ML estimates for real and hypothetical materials (not simulated directly).

[ML-r2SCAN meta-GGA] Co2Ga5Ir3V4 (P2/m, monoclinic): bulk modulus B = 197 GPa
[ML-r2SCAN+rVV10 with HSE06 band edges] CdMgSe2 (Pmn2_1, orthorhombic), Mg-on-Cd antisite defect (Mg_Cd), at the defect's most favorable μ limit (remark: further charges may be stable): defect formation energy E^f for a mid-gap Fermi level = 0.0 eV
[ML-r2SCAN meta-GGA] TaV2–Ga2AsP(110) interface: interfacial energy = 0.2 J/m2
[ML-r2SCAN with HSE06's shift] amorphous Si34Sb38S28 (remark: a learned potential made the glass; this method failed a lab check): estimated optical band gap (Tauc) = 0.7 eV
[ML-r2SCAN+rVV10] Ga3InSb4 (I-43m, cubic), T/K = 300: κ_lat without phonon-isotope scattering = 17 W/(m·K)
[ML-r2SCAN meta-GGA] glassy boron magnesium strontium oxide (B0.69Mg0.2Sr0.11O1.345) (remark: a learned potential made the glass): ε_s = 6.2
[ML-HSE06 hybrid DFT] Cu2O2Pb (I4_1/amd, tetragonal), Cu-on-Pb antisite defect (Cu_Pb) (remark: further charges may be stable): trap level E_t − E_v (0/-) = 0.2 eV
[ML-DFT (PBEsol)] Cu7GeZn4 (R3, rhombohedral): estimated band gap E_g = 0.0 eV